This document contains no calculations or measurements, only machine-learned estimates of what each named method would give. Some random noise has been added.

If ML-estimated HSE06 is used for a vacancy–In defect pair (V_O–In_La) in hexagonal lanthanum oxide (P-3m1), the resulting pairing energy for neutral defects (isolated defects minus complex) is 1.34 eV.
ML-estimated HSE06 predicts the binding energy (positive if they attract) (between neutral defects) for Bi on O's site next to In on Mg's site in MgO (Fm-3m) to be 4.5 eV.
We consider monolayer MoSe2 containing C occupying one Se site and Pt occupying one Mo site as nearest neighbours, for which the ML-estimated HSE06 binding energy (separated minus paired, all defects neutral) is about 0.8 eV.
Density functional theory with ML-estimated HSE06 puts the binding energy of the complex (energy cost of separating the pair) for neutral defects for Cl on O's site next to interstitial Pd in Cu2O (Pn-3m) at about 1.2 eV.
We consider a cobalt substitutional on tin neighboring a niobium substitutional on tin (Co_{Sn}–Nb_{Sn}) in cassiterite (SnO₂), for which the ML-estimated HSE06 binding energy (positive if they attract) (between neutral defects) is 2.6 eV.
